These calculated values have been blurred a little, so none is exact

monoclinic ZrO<sub>2</sub> (P2<sub>1</sub>/c, No. 14), diffusion of interstitial Sn, charge state 0; approximate r²SCAN; migration barrier (along [1 0 1]) 1.79 eV